Surrogate-model predictions

compound	theory	remark	result
I-42m Cu2ZnSiTe4(001) on I-42d AgGaSe2(101)	ML-r²SCAN+rVV10	-	interface separation energy 0.47 J m-2
Rh(001) on top of TaSi2(0001)	ML-r²SCAN+rVV10	this method has passed no lab check, and failed one on pairs that react	work of interfacial separation per unit area 5.5 J m-2
R-3m LiPb(01-12) on R-3c GaF3(01-12)	ML-r²SCAN+rVV10	this method failed a lab check: work of separation	interface separation energy 0.93 J m-2
NdSe(100) with a NbPd3(001) overlayer	ML-r²SCAN+rVV10	-	interface separation energy 2.3 J m-2
InGaAs2(100) [zincblende (110)] with a CsBr(110) overlayer	ML-r²SCAN+rVV10	-	interface separation energy 0.37 J m-2
K(111) with a CuS(0001) overlayer	ML-r²SCAN+rVV10	-	interface separation energy 1.43 J m-2
CaI2(0001) with a BiI3(0001) overlayer	ML-r²SCAN+rVV10	-	interface separation energy 0.18 J m-2
Rh(001) on top of LaB6(111)	ML-r²SCAN+rVV10	this method has passed no lab check, and failed one on pairs that react	work of interfacial separation per unit area 3.45 J m-2
ZrTe3(001) with a ThRh3(100) overlayer	ML-r²SCAN+rVV10	-	interface separation energy 2.47 J m-2
W(110) on top of BaO-terminated BaZrO3(001)	ML-r²SCAN+rVV10	this method failed a lab check: a work of adhesion's change between two substrates	work of interfacial separation per unit area 1.04 J m-2
Fm-3m LiH(100) on Fd-3m MgAl2O4(100)	ML-r²SCAN+rVV10	-	interface separation energy 1.17 J m-2
ZnSe(110) with a Bi(01-12) overlayer	ML-r²SCAN+rVV10	this method failed a lab check: work of separation	interface separation energy 0.28 J m-2
Ti2AlN(10-10) with a TiAl(110) overlayer	ML-r²SCAN+rVV10	-	interface separation energy 2.28 J m-2
tetragonal MoO2(101) with a PrCd(110) overlayer	ML-r²SCAN+rVV10	-	interface separation energy 2.59 J m-2
Fm-3m Co2MnGe(100) on I4/mcm Ta2B(101)	ML-r²SCAN+rVV10	-	interface separation energy 5.4 J m-2
TeO3(11-20) with a Be(10-11) overlayer	ML-r²SCAN+rVV10	this method failed a lab check: work of separation	interface separation energy 6.12 J m-2